Surrogate-model predictions

At the ML-estimated r2SCAN+rVV10 level, rhombohedral LiRhO₂ (0001)/cubic CeO₂ (110) shows a work of separation (WoS) of 1.64 J/m^2.

According to ML-estimated r2SCAN+rVV10, the N-terminated TaN (101̄2) (tungsten carbide structure)/AgMg (110) interface (remark: this method has passed no lab check, and failed one on pairs that react) has an interfacial cleavage energy of 2.15 J/m^2.

According to ML-estimated r2SCAN+rVV10, cubic ZrC (100)/tetragonal Nb₃Si₂ (110) has a work of separation (WoS) of 3.52 J/m^2.

At the ML-estimated r2SCAN+rVV10 level, P6/mmm AlB2(0001) on Fm-3m Rb2Se(111) (remark: this method failed a lab check: work of separation) shows a work of separation (WoS) of 0.31 J/m^2.

According to ML-estimated r2SCAN+rVV10, cubic Mg₂Sn (111)/hexagonal LaSeF (0001) has a work of separation (WoS) of 0.9 J/m^2.

At the ML-estimated r2SCAN+rVV10 level, Pm-3m LuPd(111) on P-3m1 TiTe2(0001) shows a work of separation (WoS) of 1.57 J/m^2.

At the ML-estimated r2SCAN+rVV10 level, P6/mmm YSi2(10-10) on R-3 ZnSnF6(11-20) (remark: this method failed a lab check: work of separation) shows a work of separation (WoS) of 0.75 J/m^2.

At the ML-estimated r2SCAN+rVV10 level, Cmcm NbB(001) on P63/mmc AuSn(0001) shows a work of separation (WoS) of 2.75 J/m^2.

According to ML-estimated r2SCAN+rVV10, monoclinic Nb₆C₅ (110)/trigonal SrMg₂Bi₂ (0001) (remark: this method failed a lab check: work of separation) has a work of separation (WoS) of 2.02 J/m^2.

At the ML-estimated r2SCAN+rVV10 level, Ni(111) on OsB2(210) (ruthenium diboride structure) (remark: this method has passed no lab check, and failed one on pairs that react) shows an interfacial cleavage energy of 3.77 J/m^2.

At the ML-estimated r2SCAN+rVV10 level, cubic ZnS (110)/tetragonal CuGaS₂ (103) shows a work of separation (WoS) of 0.45 J/m^2.

According to ML-estimated r2SCAN+rVV10, L12 CuAu₃ (111)/hexagonal Hf₃Al₃C₅ (0001) has a work of separation (WoS) of 3.18 J/m^2.

At the ML-estimated r2SCAN+rVV10 level, orthorhombic SiS₂ (010)/orthorhombic Sb₂Se₃ (100) shows a work of separation (WoS) of 0.19 J/m^2.

According to ML-estimated r2SCAN+rVV10, spinel ZnCr₂O₄ (100)/cubic SrO (100) has a work of separation (WoS) of 1.39 J/m^2.

At the ML-estimated r2SCAN+rVV10 level, P4/mmm MnPt(110) on P-3m1 PtTe2(0001) shows a work of separation (WoS) of 1.57 J/m^2.

According to ML-estimated r2SCAN+rVV10, P4132 Ta3Al2C(100) on Fm-3m Pd(100) has a work of separation (WoS) of 4.87 J/m^2.

At the ML-estimated r2SCAN+rVV10 level, the CaO (110) (rock salt type)/Co (0001) interface (remark: this method failed a lab check: a work of adhesion's change between two substrates) shows an interfacial cleavage energy of 1.62 J/m^2.

At the ML-estimated r2SCAN+rVV10 level, orthorhombic K₂S₃ (010)/rhombohedral BaGeF₆ (101̄0) shows a work of separation (WoS) of 0.5 J/m^2.

According to ML-estimated r2SCAN+rVV10, tetragonal Ti₃Ge (110)/X₁-La₂SiO₅ (100) (remark: this method failed a lab check: work of separation) has a work of separation (WoS) of 1.62 J/m^2.

According to ML-estimated r2SCAN+rVV10, Td-WTe₂ (001)/tetragonal AgGaSe₂ (103) (remark: this method failed a lab check: work of separation) has a work of separation (WoS) of 0.22 J/m^2.

At the ML-estimated r2SCAN+rVV10 level, CrB-type TaB (001)/hexagonal YCuO₂ (112̄2) (remark: this method failed a lab check: work of separation) shows a work of separation (WoS) of 2.61 J/m^2.

According to ML-estimated r2SCAN+rVV10, P6/mmm TaB2(10-11) on P-421m AgYTe2(100) (remark: this method failed a lab check: work of separation) has a work of separation (WoS) of 1.1 J/m^2.

At the ML-estimated r2SCAN+rVV10 level, rutile RuO₂ (100)/monoclinic Pt₃Si (101̄) shows a work of separation (WoS) of 2.14 J/m^2.

At the ML-estimated r2SCAN+rVV10 level, the Ta-terminated TaB₂ (0001) (aluminium diboride type)/Na (110) interface (remark: this method has passed no lab check, and failed one on pairs that react) shows an interfacial cleavage energy of 1.39 J/m^2.